Crystal; Method; Remark; Separation work [J/m^2]
film of Pt3Sn(111) on Si3N4(0001) (α-silicon nitride type); ML-r2SCAN+rVV10; this method failed a lab check; 2.0
film of CuZn(110) on rock salt-type TiN(110); ML-r2SCAN+rVV10; this method failed a lab check; 2.7
Pt(001) on N-ended Ta2N(11−21) (ε-Fe2N structure); ML-r2SCAN+rVV10; this method failed a lab check; 3.5
film of CuZn(110) on WC-ended ζ-Fe2N-type W2C(110); ML-r2SCAN+rVV10; this method failed a lab check; 3.3
film of Ag(111) on bismite-type Bi2O3(−101); ML-r2SCAN+rVV10; this method failed a lab check; 0.6
film of Cr(110) on Ga2O3(100) (β-gallia type); ML-r2SCAN+rVV10; this method failed a lab check; 1.4
AgMg(110) on Ta-ended Ta2N(10−11) (ε-Fe2N structure); ML-r2SCAN+rVV10; this method failed a lab check; 3.0
film of Rh(001) on TaN(001) (rock salt type); ML-r2SCAN+rVV10; this method failed a lab check; 4.4
film of Al(001) on ζ-Fe2N-type W2C(111); ML-r2SCAN+rVV10; this method failed a lab check; 3.2
film of NiAl(110) on ZrO2-ended cubic perovskite-type BaZrO3(001); ML-r2SCAN+rVV10; this method failed a lab check; 1.2
CuZn(110) on Si-ended La2SiO5(010) (X1 oxyorthosilicate structure); ML-r2SCAN+rVV10; this method failed a lab check; 0.8
Bi(0001) on YF3(001) (β-YF3 structure); ML-r2SCAN+rVV10; this method failed a lab check; 0.3
film of In(101) on delafossite-type PtCoO2(11−20); ML-r2SCAN+rVV10; this method failed a lab check; 2.0
film of Hf(0001) on ZrO2-ended cubic perovskite-type BaZrO3(001); ML-r2SCAN+rVV10; this method failed a lab check; 1.9
film of Pd(111) on B-ended aluminium diboride-type VB2(0001); ML-r2SCAN+rVV10; this method failed a lab check; 4.0
film of Co(0001) on Sr-ended cubic perovskite-type SrVO3(001); ML-r2SCAN+rVV10; this method failed a lab check; 1.2
Os(0001) on LiYF4(112) (scheelite structure); ML-r2SCAN+rVV10; this method failed a lab check; 0.6
film of In(101) on rutile-type IrO2(101); ML-r2SCAN+rVV10; this method failed a lab check; 2.1
TiN(001) on ScB2(10−11) (aluminium diboride structure); ML-r2SCAN+rVV10; this method failed a lab check; 1.8
film of In(101) on CuAl2-type Mo2B(101); ML-r2SCAN+rVV10; this method failed a lab check; 2.8
film of Pb(001) on C49-type ZrSi2(111); ML-r2SCAN+rVV10; this method failed a lab check; 1.0
film of Tl(0001) on rock salt-type ScN(001); ML-r2SCAN+rVV10; this method failed a lab check; 0.7
film of CuZn(110) on Mg-ended cubic perovskite-type KMgF3(001); ML-r2SCAN+rVV10; this method failed a lab check; 0.4
film of Al(001) on ThH2-type Pt2Si(101); ML-r2SCAN+rVV10; this method failed a lab check; 2.9
film of Pd(001) on Pd-ended delafossite-type PdCoO2(0001); ML-r2SCAN+rVV10; this method failed a lab check; 4.1
film of Na(110) on rhenium trioxide-type ReO3(110); ML-r2SCAN+rVV10; this method failed a lab check; 2.1
film of Sr(111) on M′-fergusonite-type YTaO4(010); ML-r2SCAN+rVV10; this method failed a lab check; 0.8
film of Ca(001) on Mo-ended rhombohedral MoB2-type MoB2(0001); ML-r2SCAN+rVV10; this method failed a lab check; 2.1
film of Pb(001) on V-ended cubic perovskite-type SrVO3(001); ML-r2SCAN+rVV10; this method failed a lab check; 0.6
film of K(110) on B-ended aluminium diboride-type NbB2(0001); ML-r2SCAN+rVV10; this method failed a lab check; 1.7
CuPd(110) on RuO2(110) (rutile structure); ML-r2SCAN+rVV10; this method failed a lab check; 1.9
film of Na(110) on fluorite-type SrF2(110); ML-r2SCAN+rVV10; this method failed a lab check; 0.4